{"compound": "SnV2Zn2", "space_group": "C2/c", "method": "ML-r2SCAN", "net magnetization [μB/atom]": 0.000}
{"compound": "Rb3NaFe3Ag2Cl18", "space_group": "Fdd2", "method": "ML-r2SCAN+U+rVV10", "net magnetization [μB/atom]": 0.121}
{"compound": "Ga24In7ScP32", "space_group": "P-43m", "method": "ML-r2SCANh", "net magnetization [μB/atom]": 0.000}
{"compound": "Ni4Ge3Si", "space_group": "R-3m", "method": "ML-r2SCAN", "net magnetization [μB/atom]": 0.000}